Output of a DFT surrogate (not simulated directly):

BeGeS2 [P-3m1] by ML-HSE06+D3 => estimated bandgap 1.01 eV
Ti23MoBr6N25Cl6F11 [C2] by ML-HSE06 => estimated bandgap 1.43 eV
Lu2OsO2Cl4 [I4/mmm] by ML-HSE06 => estimated bandgap 2.74 eV
AsSe2 [P2_1] by ML-GW (G₀W₀@r²SCAN) => estimated bandgap 1.85 eV
Ba2Mg6GaFe2O12 [P1] by ML-HSE06 => estimated bandgap 2.14 eV
Np2O2Te [I4/mmm] by ML-DD-r²SCANH with spin-orbit coupling => estimated bandgap 1.39 eV
BaScCuSeS2 [Cc] by ML-HSE06 => estimated bandgap 1.75 eV
LiGa2ZrTa3O13 [P2_1] by ML-HSE06 => estimated bandgap 5.23 eV
Ca2SnS3F2 [Pnma] by ML-HSE06 => estimated bandgap 3.19 eV
Ca2InNbN4 [I-42m] by ML-HSE06 => estimated bandgap 2.94 eV
Cs3Rb2Na7Tl3I3F12 [P2/m] by ML-HSE06 => estimated bandgap 4.00 eV
CaNi2Sn [P6_3/mmc] by ML-HSE06 => estimated bandgap 0.00 eV
CsBe2InTe [R-3m] by ML-HSE06 => estimated bandgap 0.24 eV
Ba5RhAu2O [Cmc2_1] by ML-HSE06 => estimated bandgap 0.00 eV
Y4MnOS6 [P63mc] by ML-HSE06 => estimated bandgap 3.07 eV
SnBiS2Br [Pnma] by ML-HSE06 => estimated bandgap 1.82 eV